Machine-learning estimates, not calculations

[ML-predicted HSE06] α-quartz SiO2 (P3221), nearest-neighbour configuration of B substituting for Si and a single Ag atom replacing Si: binding energy (positive if they attract) (Ag_Si(-1) + B_Si(0) → Ag_Si–B_Si(-1)) = 1.78 eV
[estimated HSE06] Si2N2O (Cmc21), Be_Si-Zr_Si complex: binding energy in the neutral charge state = 0.81 eV
[ML-estimated HSE06] alpha-alumina, vanadium at an interstitial site adjacent to N at an interstitial site: binding energy Eb for (N_i-vanadium_i)^+3 formed from N_i^+1 + vanadium_i^+2 (energy released on pairing) = 0.55 eV
[ML-estimated HSE06] AlN, Mo interstitial, q = +3, wurtzite: rate-limiting migration barrier = 2.29 eV